The reference value for the ML-estimated ionization energy of I-4m2 K5Cd4Sn5PH4S17 is 5.9 eV.